Estimates, from a fitted model

compound | ML-estimated band gap [eV]
Na<sub>3</sub>Sb<sub>0.9</sub>P<sub>0.1</sub>S<sub>4</sub>: 2.90
K<sub>2</sub>Na<sub>3</sub>YTeBr<sub>12</sub>: 2.76
Nd<sub>3</sub>As<sub>2</sub>Ag<sub>9</sub>S<sub>14</sub>: 1.77
Si<sub>0.95</sub>Ge<sub>0.05</sub>Te: 0.97
Bi<sub>4</sub>Cl<sub>3</sub>IO<sub>3.95</sub>S<sub>0.05</sub>: 2.18
Al<sub>0.08</sub>Ga<sub>0.92</sub>As: 1.51
Pr<sub>4</sub>Te<sub>3</sub>O<sub>4</sub>: 1.62
Li3PMo3O13: 3.55
Ba4GaP3O [Pbca]: 1.25
Zn<sub>2</sub>GeSe<sub>2</sub>S<sub>2</sub>: 2.59
In<sub>0.1</sub>Ga<sub>0.9</sub>P: 2.24
Er<sub>2</sub>Hg<sub>3</sub>As<sub>4</sub>S<sub>16</sub>: 2.17
Ba2BN2Cl: 3.50
HgS<sub>2</sub>: 1.86
Cs<sub>2</sub>Cu<sub>2</sub>SiSe<sub>4</sub>: 2.51
La<sub>2</sub>MnCuSe<sub>6</sub>: 0.76